A fitted model's guesses for real and hypothetical materials:

ML-r²SCAN with HSE06 band edges gives La_Ca in dmitryivanovite (calcium monoaluminate) (under the most favorable growth conditions for the defect) (remark: further charges may be stable) a formation energy with Fermi level in mid gap of -1.2 eV.